Surrogate-model predictions

ZnSe, F_Se–V_Se pair carrying total charge -1, zinc-blende; ML-HSE06; migration barrier 2.37 eV
silicon, Cr(i) in the +1 charge state; ML-estimated r2SCAN; migration barrier 0.79 eV
Hf0.5Zr0.5O2 in hafnia's polar orthorhombic form, with Hf and Zr in alternate (001) planes, Fe on the Zr sublattice directly beside a vacancy on the Zr sublattice; ML-HSE06; E_B (neutral) 0.51 eV
α-quartz SiO2, P in place of one Si atom beside P on the O site; estimated HSE06 (remark: shallow levels aren't counted); +1/0 level, VBM-referenced 2.52 eV
rhombohedral LaAlO3 (space group R-3c), Cd on La's site next to interstitial F; surrogate HSE06; binding energy of the +2 complex 0.65 eV
beta-Ga2O3 (space group C2/m), Mo on Ga's site next to Ti on Ga's site; ML-predicted HSE06; complex binding energy for total charge +3 -0.69 eV
cubic AlAs, one Co atom in an interstitial position adjacent to Sr occupying one Al site; ML-HSE06; fixed-charge binding energy (q = 0) 0.63 eV
monoclinic ZrO2, complex of Ag on the Zr site and Ge on the Zr site; estimated HSE06; fixed-charge binding energy (q = -2) 0.58 eV
2H-MoS2 (space group P63/mmc), N in place of one S atom paired with Sc in place of one Mo atom; ML-estimated HSE06; complex binding energy for total charge -2 -0.04 eV
β-Si3N4, complex of the Si_N substitutional defect and substitutional La on the Si site at nearest-neighbour separation; estimated HSE06; binding energy (positive if they attract) (La_Si(+1) + Si_N(+1) → La_Si–Si_N(+2)) 3.45 eV
2H-AlN, nearest-neighbour configuration of the Si_Al substitutional defect and one Br atom in place of a host N atom; surrogate HSE06; complex binding energy with E_F at the valence band's top -1.3 eV
bulk hexagonal BN, complex of a La atom occupying a B site and a Mg atom occupying a B site; ML-HSE06; binding energy (positive if they attract) (La_B(+1) + Mg_B(0) → La_B–Mg_B(+1)) 1.92 eV
bixbyite Sc2O3, Mn_Sc-P_Sc pair; ML-estimated HSE06 (remark: shallow levels aren't counted); position of the -1/-2 level above the VBM 4.43 eV
monoclinic HfO2, Ag at a site normally held by Hf immediately neighbouring the F_i defect; estimated HSE06 (remark: shallow levels aren't counted); E(-2/-4) − E_VBM 2.54 eV
zinc-blende ZnS, Zn-site Hf with an adjacent Zn vacancy with charge 0; ML-estimated r2SCAN; migration barrier 1.57 eV
α-GaN, Si on Ga's site next to a vacancy of N; surrogate HSE06 (remark: shallow levels aren't counted); location of ε(+4/+2) above the valence band edge 0.1 eV